Surrogate-model predictions

## Al2O3 (space group R-3c), -2 state of Fe_Al bound to a nearest-neighbour Al vacancy, corundum
ML-estimated r2SCAN results
migration energy: 2.5 eV

## 4H-SiC, Si-site Mn with an adjacent Si vacancy, q = -1
ML-predicted r2SCAN results
migration barrier: 4.18 eV

## C (space group Fd-3m), Pd_C-V_C pair with charge +1, diamond-cubic
estimated r2SCAN results
activation energy for migration: 8.52 eV

## silicon, interstitial As atom in charge state +3
ML-r2SCAN results
migration barrier: 1.18 eV

## Cu2O, interstitially diffusing Mn in charge state +1, cuprite
ML-HSE06 results
diffusion barrier: 0.58 eV

## ZnSe (space group F-43m), migration of interstitial Cr, zinc-blende, charge +2
ML-estimated r2SCAN results
hopping barrier for long-range diffusion: 0.65 eV

## TaC, Cr(C) diffusing via V(C), rock-salt
ML-r2SCAN results
migration enthalpy: 4.07 eV

## rutile O₂Sn, diffusion of interstitial vanadium, 2+ charge state
estimated hybrid DFT (HSE06) results
migration barrier: 1.01 eV

## TiN (space group Fm-3m), Cd substituting Ti and migrating via a Ti vacancy, rock-salt
surrogate r2SCAN results
migration barrier: 3.52 eV

## SiO2 (space group P3221), Cr interstitial [+3], α-quartz
ML-r2SCAN results
migration enthalpy: 0.55 eV

## orthorhombic YF3, S on interstitial sites, q = -2
ML-r2SCAN results
kinetic barrier to long-range diffusion: 1.18 eV

## MgO (space group Fm-3m), vacancy-mediated Se diffusion, rock-salt, on O's site, paired with a vacancy of O, charge +2
estimated r2SCAN results
hopping barrier for long-range diffusion: 2.83 eV

## wurtzite ZnO, interstitially diffusing Ni in the +1 charge state
estimated r2SCAN results
energy barrier for diffusion (excluding formation): 0.46 eV

## HfSiO4 (space group I41/amd), interstitial As atoms carrying total charge +5, zircon-type
ML-r2SCAN results
activation energy for migration: 1.51 eV

## tetragonal ZrO2, As interstitial carrying total charge +1
ML-predicted HSE06 results
migration barrier: 1.55 eV

## In2O3 (space group Ia-3), N migration by the interstitial mechanism, bixbyite, charge -1
ML-r2SCAN results
migration barrier: 1.88 eV

## InP (space group F-43m), Au migration by the interstitial mechanism, zinc-blende, charge -1
ML-HSE06 results
migration barrier: 0.79 eV

## HfO2, interstitial Co [+1], monoclinic
ML-predicted r2SCAN results
activation energy for migration: 2.99 eV

## BeO (space group P63mc), interstitial S atom with charge 0, wurtzite
estimated HSE06 results
migration barrier: 1.47 eV

## zinc-blende ZnS, Pd_i carrying total charge +2
surrogate HSE06 results
migration barrier: 0.84 eV

## GaSb, +2 state of interstitial S, zinc-blende
ML-estimated HSE06 results
kinetic barrier to long-range diffusion: 1.02 eV

## wurtzite GaN, interstitial Ta with charge +5
estimated HSE06 results
long-range migration barrier: 1.88 eV

## SiGe, La on interstitial sites with charge +1, ordered zinc-blende
ML-estimated r2SCAN results
migration enthalpy: 1.6 eV

## GaAs (space group F-43m), S(i)(+2), zinc-blende
estimated r2SCAN results
energy barrier for diffusion (excluding formation): 1.16 eV

## BAs (space group F-43m), Ca hopping via vacancies, zinc-blende, on B's site, paired with a vacancy of B, charge -4
ML-estimated HSE06 results
kinetic barrier to long-range diffusion: 3.92 eV